The following values are all machine-learning estimates of the named functional's results, rather than calculations or measurements. Some random noise has been added.

The short answer is that the surrogate r2SCAN film-substrate work of separation (including relaxation, with the impurity remaining on the surface where it is more stable) for the interface between Bi(0001) and wurtzite-type GaN(10-10) containing an amount of Cl equivalent to 1.71 ML (remark: not checked against measurements) is 0.6 J/m².
Surrogate r2SCAN | the In(101)/TaN(110) (rock salt structure) interface after the addition of B at a dose of 7.3e14 cm^-2 (remark: not checked against measurements) | work of separation | 1.20 J/m²
The surrogate r2SCAN data give the relaxed work of adhesion for the Sn(100)/anti-anatase-type Mo2N(101) boundary decorated with 1.2e15 atoms/cm² of H (remark: not checked against measurements) as 0.2 J/m².
The interfacial work of separation that surrogate r2SCAN+rVV10 assigns to the Pd(111)/cubic perovskite-type KTaO3(110) boundary decorated with 5.9e14 H atoms per square centimetre (remark: this method failed a lab check: a work of adhesion's change between two substrates) is 0.7 J/m2.
With exchange and correlation described by surrogate HSE06, the defect binding energy (pair and separate parts all uncharged, positive means bound) for the Se-on-As substitution with one H atom in place of a host As atom as its nearest neighbour in GaAs (F-43m) is 1.3 eV.
We report the surrogate r2SCAN relaxed separation energy per unit area for Pt(111) on rhenium trioxide-type ReO3(110) with an amount of O equivalent to 0.12 ML between them (remark: not checked against measurements) as about 0.0 J/m2.
The surrogate HSE06 data give the defect-defect binding energy for GeO2 (P42/mnm) with one C atom in place of a host O atom sitting right next to the V_O defect (remark: all defects neutral) as 1.30 eV.
The pair stabilization energy (energy saved by combining two neutral defects into a neutral complex) that surrogate HSE06 assigns to hexagonal La2O3 containing interstitial Hf and the P-on-O substitution as nearest neighbours is 3.9 eV.
For reference, the surrogate r2SCAN dopant segregation energy (best interface site relative to the semiconductor interior, negative if the interface is preferred) for an interstitial Ni atom at the interface of Zn on Si(110) (remark: an idealized interface) is -1.2 eV.
